Neural-network predictions (not first-principles results):

According to ML-r2SCAN, La12Al5Ga9Ni3Pd (space group P-4) has an ε″ (interband, 0.5 eV) of 57.
According to ML-r2SCANh, of the electrons alone, at long wavelengths, Lu2TiO5 (space group Pnma) has a Δn of 0.044.
At the ML-revTPSS level, MnPd (space group R3) shows a net magnetization of 0.002 T.
At the ML-HSE06 level, Rb2SnBr2Cl4 (space group I4/mmm) shows an estimated SOC-corrected band gap of 3.17 eV.
According to ML-r2SCAN, K2NbOF5 (space group Cmce) has a cell volume per atom of 16.4 Å^3/atom.
At the ML-r2SCAN level, PrPdCd (space group P-62m) shows an optical dielectric constant (imaginary part, 633 nm) of 14.6.
According to ML-r2SCAN+rVV10, Se14H14CdF6O3Mo2 (space group C2/c) has a m_h* (DOS) of 5.7 m_e.
According to ML-r2SCAN+rVV10, Zn3CaSe4 (space group I-42m) has a θ_D (from mean phonon frequency) of 284 K.
At the ML-r2SCAN level, Zr2Ru2CP2 (space group F-43m) shows an rms band velocity at the Fermi level of 3.48 ×10⁵ m/s.
According to ML-r2SCAN+rVV10, Cs2Li2TeS (space group Cm) has an energy separation between the two lowest conduction bands of 0.52 eV.
According to ML-rev-vdW-DF2, Ba2InO (space group Cmcm) has a N(E_F) of 0.423 per eV per atom.
At the ML-r2SCAN+rVV10 level, α-W(110)/cubic CaTe(100) shows a shortest interatomic distance across the interface of 2.87 Å.